Within ML-r2SCAN+rVV10, a film of Au(001) on spinel-type MgAl₂O₄(001) (remark: this method failed a lab check) is found to have an ideal work of separation of 0.72 J m⁻².

Within ML-r2SCAN+U, Al₆SF₁₁ (C2, #5) is found to have a shear modulus of 31.8 GPa.

Agᵢ diffusion in GaCd₂AgTe₄ (Pmn2₁, #31) (ion charge: 1, path: the easiest) was studied in ML-r2SCAN on a learned potential's paths, where its activation barrier for hopping equals 0.26 eV.

Within ML-r2SCAN+rVV10, Cd₈SbAsP₂I₂Cl₂ (P4̄, #81) is found to have a predicted E_gap of 1.27 eV.

Within ML-HSE06, P_O in andalusite (Al₂SiO₅) (remark: further charges may be stable) is found to have a trap level E_t − E_v (0/-) of 3.88 eV.

Rh₂Pd₄Ni₄Cu₂Co (R3̄m, #166) was studied in ML-r2SCAN, where its plasma frequency ω_p equals 5.26 eV.

melt-quenched amorphous Ta–N–H (33 at.% Ta, 40 at.% N and 27 at.% H, 2.100 g/cc) was studied in ML-r2SCAN (remark: a learned potential made the glass), where its static relative permittivity ε_r equals 15.8.

Within ML-r2SCAN with HSE06 band edges, the interface between V₃Ge and 6H-SiC(0001) (remark: this method failed a lab check) is found to have an electron injection barrier of 0.68 eV.

melt-quenched amorphous silicon zirconium oxide (Si₀.₇₁Zr₀.₂₉O₂) was studied in ML-r2SCAN+rVV10 (remark: a learned potential made the glass), where its Young's modulus (Y) equals 70 GPa.

Within ML-HSE06, Mg3Ni2O2N2 (R-3m) is found to have a high-frequency dielectric constant of 5.13.

The (100) facet of SbAsTe (P1̄, #2) was studied in ML-RPBE, where its energy of oxygen adsorption with the revised Perdew–Burke–Ernzerhof (RPBE) functional equals 1.28 eV.

GeS monolayer supported on IrTe₂ was studied in ML-r2SCAN+rVV10 with HSE06 band edges (remark: this method failed a lab check), where its electron injection barrier equals 1.69 eV.

The (113) facet of Pd₃FeTi₄ (P4/mmm, #123) was studied in ML-r2SCAN, where its surface energy per unit area equals 1.87 J m⁻².

Pt₂Cr₂N (P6₃/mmc, #194) was studied in ML-r2SCAN, quasi-harmonic to first order, where its average linear CTE at 300 K (r2SCAN) equals 9.0 ×10⁻⁶ K⁻¹.

Within ML-r2SCAN+rVV10, AgTe₅ (Cmcm, #63) is found to have a predicted E_gap of 0.00 eV.

Within ML-r2SCAN with HSE06 band edges, interstitial H in InPS4 (I-4) (in the growth that favours it most) (remark: further charges may be stable) is found to have a defect formation energy at mid-gap of 1.44 eV.